Surrogate-model predictions

wurtzite AlN, complex of substitutional Cl on the N sublattice and a Ti_Al substitution / ML-predicted HSE06 (remark: shallow levels aren't counted) / CBM-referenced depth of ε(0/-1) 0.26 eV
monoclinic HfO2 (space group P21/c), As_Hf-W_Hf complex / ML-predicted HSE06 (remark: shallow levels aren't counted) / location of ε(0/-1) above the valence band edge 3.88 eV
4H-CSi, defect pair of a vanadium dopant on a C site and a Zn dopant on a C site / ML-predicted HSE06 hybrid DFT (remark: shallow levels aren't counted) / transition level above valence band (+2/+1) 0.33 eV
α-Al2O3, interstitial Be next to interstitial Cl / estimated HSE06 / complex binding energy, Be_i(+2) + Cl_i(0) → Be_i–Cl_i(+2) 0.55 eV